Properties predicted by machine learning for possibly hypothetical materials

Compound  Symmetry  Method  Gap slope with pressure [meV/GPa]
La3AgSiTe7  P63  ML-r2SCAN+rVV10  -43
Ba3NaAg2As2Se4O24  P-1  ML-r²SCAN  7